Machine-learning estimates, not calculations

## zinc-blende InP (space group F-43m), interstitial Cr atom in the first coordination shell of Se on the P sublattice
ML-predicted HSE06 results
binding energy of the neutral pair: 0.11 eV